{"formula": "SnGa10Zn2", "sg": "Fmmm", "xc": "ML-r2SCAN", "estimated energy gap [eV]": 0.0}
{"formula": "glassy AlBSiOxNy (Al:B:Si = 43:30:27, O:N = 57:43)", "xc": "ML-r2SCAN+rVV10", "remark": "a learned potential made the glass", "modulus of elasticity in tension [GPa]": 146}
{"formula": "amorphous Co57Ta43 oxide", "xc": "ML-r2SCAN with HSE06's shift", "remark": "a learned potential made the glass; this method failed a lab check", "estimated E_Tauc [eV]": 4.3}
{"formula": "Mg5O2(VO4)2", "sg": "P-1", "xc": "ML-r2SCAN", "hole effective mass [m0]": 10}
{"formula": "Zr2Fe4Si5", "sg": "C2/m", "xc": "ML-r2SCAN", "ΔEf [eV atom⁻¹]": -0.5}
{"formula": "Al3Sc(111) on LaPO4(001) (monazite structure)", "xc": "ML-r2SCAN+rVV10", "remark": "this method failed a lab check", "ideal work of separation [J/m2]": 0.8}
{"formula": "Ti6Ag2O13", "sg": "C2/m", "case": "Ti_i, in the growth limit that most favours this defect", "xc": "ML-r2SCAN with HSE06 band edges", "remark": "further charges may be stable", "ΔHf (EF = E_VBM + Eg/2) [eV]": 3.5}
{"formula": "junction between Al0.9375In0.0625As and ZnS0.125Se0.8125Te0.0625, pseudomorphic on InP(001)", "xc": "ML-HSE06 with spin–orbit coupling", "remark": "this method failed a lab check", "electron barrier from In0.0625Al0.9375As into ZnS0.125Se0.8125Te0.0625 [eV]": -0.2}
{"formula": "YAl3B4O12", "sg": "R32", "case": "Si_Al, in the growth limit that most favours this defect", "xc": "ML-r2SCAN with HSE06 band edges", "remark": "further charges may be stable", "ΔHf (EF = E_VBM + Eg/2) [eV]": 0.6}
{"formula": "GaRbFr2Cl6", "sg": "Fm-3m", "xc": "ML-r2SCAN+rVV10", "hole effective mass [m0]": 3}
{"formula": "glassy In0.1Ta0.06Se0.84", "xc": "ML-r2SCAN", "remark": "a learned potential made the glass", "static dielectric constant": 13}
{"formula": "Zr3Au/β-Ga2O3(010) contact", "xc": "ML-r2SCAN", "specific interface energy γi [J/m2]": -2.5}
{"formula": "glassy Hf0.64Ta0.19B0.17O2.01", "xc": "ML-r2SCAN with HSE06's shift", "remark": "a learned potential made the glass; this method failed a lab check", "estimated E_Tauc [eV]": 5.0}
{"formula": "LaIr5/6H-SiC(0001) contact", "xc": "ML-r2SCAN with HSE06 band edges", "remark": "this method failed a lab check", "φBn [eV]": 1.1}
{"formula": "V12InBi3O36", "sg": "Cm", "xc": "ML-r2SCANh", "estimated energy gap [eV]": 3.4}
{"formula": "CuNO3I", "sg": "Pnma", "xc": "ML-r2SCAN+rVV10", "remark": "without LO-TO splitting", "highest-frequency Γ mode without LO–TO splitting [cm⁻¹]": 1470}